Machine-learning estimates, not calculations

carbon (space group Fd-3m, cubic), substitutional Be atom complexed with a substitutional Be atom by ML-predicted DFT-HSE06 (remark: shallow levels aren't counted) => charge-state transition level (2−/3−) referenced to the VBM 4.95 eV
rutile SnO2 (space group P42/mnm), Ba on Sn's site next to Ta on Sn's site by estimated DFT-HSE06 (remark: shallow levels aren't counted) => charge-state transition level (2+/+) referenced to the VBM 0.12 eV
monoclinic zirconium(IV) oxide (space group P2₁/c, monoclinic), vacancy on the Zr sublattice complexed with a Li atom occupying a Zr lattice site by ML-DFT-HSE06 (remark: shallow levels aren't counted) => charge-state transition level (0/−) referenced to the VBM 1.03 eV
4H-carborundum, O at an interstitial site complexed with an Ag atom occupying a C lattice site by ML-estimated DFT-HSE06 (remark: shallow levels aren't counted) => charge-state transition level (+/0) referenced to the VBM 1.08 eV